These calculated values have been blurred a little, so none is exact.

The approximate HSE06 + SOC prediction for the change in electron barrier height (ΔΦ_B,n) of C for Si in the film (site 7, with 7 Ti and 2 Si as neighbours) at a contact of amorphous Ti0.62Si0.38 on Si, sample 1 is -0.15 eV.
Next is Tl substituting for Ge or Si at the Si0.5Ge0.5/Si(111) heterointerface (1.95×10¹⁴ cm⁻²) (remark: the alloy is an ordered stand-in), where approximate r²SCAN puts the dopant segregation energy (interface minus Si bulk) at about -0.24 eV.
Note that the approximate r2SCAN (Ansatz, relaxing) E_seg per defect for a Σ5 twist (100) grain boundary in Cu with C in hole 1 and S for its tight atom is about -0.71 eV.
With exchange and correlation described by approximate HSE06, the metastable E(-2/-3) - E_VBM for a vacancy–hydrogen defect pair (V_Zr–H_i) in monoclinic hafnium zirconate (Pc, monoclinic, ordered alloy) is 1.6 eV.
Approximate HSE06 predicts the change in the band discontinuities ΔE_v and ΔE_c (In0.5Ga0.5P minus GaAs) for the Sb-for-As or Sb-for-P substitution at the heterointerface of In0.5Ga0.5P on (001)-oriented GaAs (1.56×10¹⁴ cm⁻²) to be 0.0 eV.
